Note: every value here is a machine-learned estimate of the named method's result; none was calculated or measured. Some random noise has been added.

For a system consisting of germanium containing interstitial Ag attached to a monovacancy with three Al substituted in its first shell, the surrogate HSE06 incremental binding energy (separate cluster and interstitial minus the combined complex, all neutral) is 2.85 eV.
For the incremental binding energy (separate cluster and interstitial minus the combined complex, all neutral) of the defect in silicon made by adding the Ti interstitial to the Bi2V complex, surrogate HSE06 yields about 1.9 eV.
For interstitial Zr bound to the vacancy-dopant cluster In4V in Ge (Fd-3m) (remark: all defects neutral), the stepwise interstitial binding energy expected from surrogate HSE06 is about 1.4 eV.
This section concerns interstitial Co attached to a vacancy whose nearest neighbours include four Mg in Ge, whose incremental binding energy (separate cluster and interstitial minus the combined complex, all neutral) in surrogate HSE06 is about 1.9 eV.
Within surrogate HSE06, the defect binding energy (pair and separate parts all uncharged, positive means bound) for a pair of adjacent defects in SiGe (F-43m) comprising an extra vanadium atom between lattice sites and W on the Ge sublattice comes to 2.3 eV.
The surrogate HSE06 result for the incremental binding energy (separate cluster and interstitial minus the combined complex, all neutral) of the Zn4V cluster in silicon with the Fe_i defect attached is about 2.0 eV.
Entry for one Y atom in place of a host Ge atom with one Fe atom in place of a host Ge atom as its nearest neighbour in SiGe: surrogate HSE06 neutral-state binding energy = about 1.4 eV.
Turning to La occupying one Si site paired with an interstitial Cl atom at nearest-neighbour distance in silicon, the surrogate HSE06 pair binding energy (neutral charge states, negative if unbound) amounts to about 2.29 eV.
Using surrogate HSE06, we find that the incremental interstitial binding energy for interstitial Mo held at a complex of one vacancy and four Al on adjoining lattice sites in Si (remark: all defects neutral) is 1.96 eV.
For the pairing energy (isolated neutral defects minus neutral pair, positive if bound) for a substitutional Ba atom next to substitutional Zr on the Si site in silicon, the surrogate HSE06 value is 2.9 eV.
The binding energy (drop in energy from two distant neutral defects to one neutral pair) that surrogate HSE06 assigns to the nearest-neighbour configuration of one Ga atom in place of a host Ge atom and Sn at a site normally held by Si in SiGe, ordered as zinc blende (the real alloy is random) is about 0.33 eV.
The surrogate HSE06 result for the total vacancy-dopant binding energy of a single ZnSn2V defect in germanium (remark: all defects neutral) is 2.81 eV.
Result for the complex formed when one Sc atom in an interstitial position joins a complex of one vacancy and three As on adjoining lattice sites in Si, surrogate HSE06 level, interstitial binding energy (relative to the existing neutral cluster and a distant neutral interstitial, positive if bound): 2.9 eV.
The surrogate HSE06 functional places the trap binding energy (last interstitial only, all species neutral, positive if trapped) for the dopant-decorated vacancy Sb4V in Si (Fd-3m) with an extra Al atom between lattice sites attached at 2.72 eV.
